Predictions of a model fitted to DFT for materials that may not exist:

Crystal	Symmetry	Case	Functional	Remark	Result
Ba₂GeS₄	Ama2	(100) surface, from the bulk band edges	ML-r²SCAN+rVV10	-	ionization energy 4.9 eV
Hf₆ZnIn₂Fe₂₄Pd₃	R3m	-	ML-DFT-r2SCAN	-	bulk modulus 149 GPa
RbSnSb	P3m1	temperature: 300	ML-DFT-r2SCAN	-	mean lattice thermal conductivity with one isotope of each element at 300 K by the Boltzmann equation in r2SCAN 2.0 W/(m K)
Cmcm LaRh(111) on P63/mmc Nb2GaC(0001)	-	-	ML-r²SCAN+rVV10	this method failed a lab check	work of separation 3.2 J/m²
YCoO₄	I4₁/amd	Y vacancy (V_Y) diffusion, ion charge: 3, path: the easiest	ML-HSE06 on a learned potential's paths	-	migration barrier 2.2 eV
NaW(O₂)F₅	Fmm2	-	ML-r²SCAN+U+rVV10 and HSE06	-	static permittivity 5.3
Cs₅Te₁₅Ir₅Pt₃Au₂	P1	-	ML-DFT-r2SCAN	-	shear modulus 14 GPa
K₁₃Ag₂P₅	R-3m	-	ML-r²SCAN+rVV10	-	estimated band gap 1.1 eV
GdGaCo₃Ni₃O₁₂	Im-3	-	ML-SCAN	-	estimated band gap 0.0 eV
V₂Fe₃CoAs₆	R3	-	ML-DFT-r2SCAN	-	bulk modulus 101 GPa
TiB₂/4H-SiC (000-1) interface	-	-	ML-DFT-r2SCAN	-	interface energy 1.5 J/m²
amorphous Ni₀.₅₉Hf₀.₁₃Te₀.₂₈	-	-	ML-DFT-r2SCAN	a learned potential made the glass	density 9.1 g/cm³
TeP₄S₃O₁₈	Cc	-	ML-DFT-r2SCAN	-	hole mass 14 m_e
Mg₂V₃BO₁₀	Pbam	-	ML-r²SCAN+U and HSE06	-	electronic permittivity 4.0
amorphous Ga25Si16Se59	-	-	ML-DFT-r2SCAN	a learned potential made the glass	static dielectric constant 10
CdS (111)A [F-43m] with a WSi₂ (001) [I4/mmm] overlayer	-	-	ML-r²SCAN+rVV10	this method failed a lab check	work of separation 1.4 J/m²
BiAlO₃	R3c	Pt on the Al site (Pt_Al)	ML-DD-RSH-CAM	further charges may be stable	transition level above valence band (+1/0) 3.3 eV
SiGeO₃	P2₁/c	(11-1) surface	ML-r²SCAN+rVV10	-	ionization energy 6.2 eV
Zn4TeSe3	P-43m	N on Te's site, in the growth that favours it most	ML-r²SCAN+rVV10 with HSE06 band edges	further charges may be stable	formation energy with Fermi level in mid gap 1.4 eV
HfNi₂Si₂/InP (110) interface	-	-	ML-DFT-r2SCAN	-	interface energy 1.0 J/m²
BaMgH	P6₃/mmc	Mg–H antisite pair, charge: 0	ML-r²SCAN+rVV10	-	energy to exchange two nearby atoms 1.3 eV
Zn2SnGeN4	I-4	-	ML-DFT-r2SCAN	-	estimated band gap 1.1 eV
Zn(H2PO3)2·H2O	P-1	(110) surface, from the bulk band edges	ML-DFT-HSE06	-	ionization energy 8.7 eV
BaMg₂Sb₂	P-3m1	-	ML-DFT-HSE06	-	electronic permittivity 9